formula  space group  case  theory  remark  result
HgCl3  Pnma  -  ML-HSE06 hybrid DFT  -  predicted E_gap 2.81 eV
amorphous Ag69W31 oxynitride with 21% N  -  -  ML-r2SCAN with HSE06's shift  a learned potential made the glass; this method failed a lab check  predicted Tauc optical gap 2.62 eV
LaYGeTe4  P2/c  point defect V_Te, in the growth regime where the defect forms most readily  ML-r2SCAN+rVV10 with HSE06 band edges  further charges may be stable  defect formation enthalpy with the Fermi energy at midgap 2.42 eV
In0.9375Ga0.0625As/In0.25Al0.75As0.6875Sb0.3125 on Zn0.875Mg0.125Te(001)  -  -  ML-HSE06+SOC  this method failed a lab check  band offset CBM(second layer) − CBM(first layer) 1.07 eV
Y2NiIrIn4  Amm2  -  ML-r2SCAN, from the Fermi surface  -  average plasma frequency ωp 3.82 eV
Sc6InGa2PdRu4  P-3m1  -  ML-r2SCAN meta-GGA  -  intraband plasma frequency 3.40 eV
Hf2IrAl3  P63/mmc  -  ML-r2SCAN meta-GGA  -  incompressibility 161 GPa
amorphous Ti52Ir37Nb11 oxide  -  -  ML-r2SCAN meta-GGA  a learned potential made the glass  static relative permittivity 23.6